Estimates, from a fitted model

Columns: ML-estimated band-gap energy [electron volts]; ML-estimated highest zone-center phonon frequency [cm⁻¹]
Ca₀.₅₁Mg₀.₄₉WO₄ = 4.35 922
Ho₄AlSbS₉ (Aea2, no. 41) = 2.26 443
Tb₂GeTeO₄ = 2.24 714
Cs₂Sr₃(V₂O₇)₂ = 3.03 954
Na₀.₆Tl₀.₄Se = 1.46 223
Tl₂Se₀.₉₂S₀.₀₈ (P-3m1, no. 164) = 0.53 180
CrSCl = 1.62 393
Cd₂BiAsO₆ = 3.01 819
PbSe₀.₀₅S₀.₉₅ = 0.45 79.8
K₂RbAsS₄ = 3.04 439
Pb₀.₉₄Sn₀.₀₆Se₀.₉₆Te₀.₀₄ = 0.16 51.2
Hg₃Bi₂(SeF₄)₂ = 3.16 435
Li₃Eu₂YAs₂S₁₀ = 1.74 439
Ba₂.₂Ca₀.₈GeO = 0.70 329
FeHo₃GaS₇ = 1.46 405
Cs₃Bi₀.₁₃Sb₁.₈₇Cl₉ = 2.89 309